Learned estimates of DFT results for possibly hypothetical materials (not calculations).

When NiZrSnSe3 (Cmcm) is calculated with ML-r²SCAN+rVV10, the lowest Drude plasma frequency is 0.32 eV.

When tetragonal RuCrMn (P4mm, No. 99) is calculated with ML-r2SCAN, the largest principal plasma frequency is 3.86 eV.

We ran ML-r2SCAN on Ti5Ag6Ga (Immm) and found that its absorption cross section per particle volume (C_abs/V) for a small sphere immersed in water, 700 to 1350 nm is 5.33 μm²/μm³.

When rhombohedral La16Al4CuNi (R3, No. 146) is calculated with ML-r2SCAN, the absorption cross section per particle volume (C_abs/V) for a small sphere immersed in water, 700 to 1350 nm is 3.72 μm²/μm³.

When a film of Cr3Si on ZnO(0001) is calculated with ML-r²SCAN with HSE06 band edges (remark: this method failed a lab check), the p-SBH is 2.96 eV.

We ran ML-r2SCAN on Ba4Hf4Sc3SiBiO20 (P-1) and found that its E(VB) − E(VB−1) is 0.013 eV.

When SrInAlS4 (Cmcm) is calculated with ML-r²SCAN shifted to the HSE06 gap, the absorption threshold for vertical transitions at α = 1 μm⁻¹ is 3.04 eV.

When trigonal LiMgScF6 (P321, No. 150) is calculated with ML-r2SCAN, the c_V(298 K) is 0.97 J g⁻¹ K⁻¹.